# Properties predicted by machine learning for possibly hypothetical materials

Calculations on SrTeSe2 [C2/c] with ML-r2SCAN+rVV10 yield a m_e* of 0.272 m_0.

With ML-r2SCAN+U, we obtain for SbMoF6 [R-3] a m_e* of 1.25 m_0.